At the ML-r2SCAN level, the (100) facet of Tm6Ni2Ge [Immm] shows a surface energy of 1.23 J/m^2.